These calculated values have been blurred a little, so none is exact.

If approximate HSE is used for S diffusing interstitially in rock-salt MgO (q = 0), the resulting barrier to long-range migration in three dimensions is 0.98 eV.
Entry for the Si/Si0.75Ge0.25(001) heterostructure with Te replacing an interfacial Ge or Si atom (impurity sheet density 1.66×10¹⁴ cm⁻²) (remark: the alloy is an ordered stand-in): approximate r²SCAN impurity energy at the interface relative to the Si interior = 0.0 eV.
The table lists the approximate HSE binding energy (neutral pair from neutral constituents, energy cost of separating the pair) for Sn on Hf's site next to interstitial Cu in monoclinic HfO2 (P21/c) as 0.51 eV.
Modelling interstitial Cl at the Ge/Si(111) interface (impurity sheet density 1.95×10¹⁴ cm⁻²) (remark: another sort of site lies lower) with approximate HSE, one finds that the transfer energy from bulk Si to bulk Ge is -0.33 eV.
The short answer is that the approximate r²SCAN+rVV10 with HSE06 band edges valence band offset (CaSnO3 relative to NaCl) for the ilmenite-type CaSnO3 (0001)/NaCl (100) heterojunction is 0.30 eV.
The (0/−) CTL below the CBM for the point defect Ca_Al in α-Al2O3, according to approximate HSE, is about 7.25 eV.
For the (La_Zr–Y_Zr) defect complex in monoclinic ordered Hf0.5Zr0.5O2 (Pc, No. 7, ordered alloy), we find the approximate HSE binding energy (neutral pair from neutral constituents, energy cost of separating the pair) to be 0.9 eV.
The value we adopt for the approximate r²SCAN+rVV10 with HSE06 band edges valence band offset (ThOS relative to ZrOS) of the ThOS (001)/ZrOS (100) heterojunction is about 0.07 eV.
We report the approximate r²SCAN (0/−) CTL above the VBM for the (Ga_Al–S_N) defect complex in wurtzite AlN (P6_3mc, No. 186) as about 4.51 eV.
If approximate r²SCAN+rVV10 with HSE06 band edges is used for a vertical ZrSSe/PdSe2 heterostructure of monolayers (remark: this method failed a lab check: barrier for holes), the resulting valence band offset (PdSe2 relative to ZrSSe) is 0.25 eV.
Turning to F on O's site next to a vacancy of N in Si2N2O (Cmc21) (remark: F_O–v_N(+4) may not be converged; F_O–v_N can rearrange into a lower defect; at or just beyond a band edge in HSE06), the approximate HSE (4+/2+) CTL below the CBM amounts to about 7.1 eV.
Modelling Hf on In's site next to W on In's site in bixbyite In2O3 (Ia-3) (remark: Hf_In–W_In(+4) may not be converged) with approximate r²SCAN, one finds that the relative energy of the most stable configuration found at 5.08 Å separation (q = +4, closest pair set to zero) is about -0.4 eV.
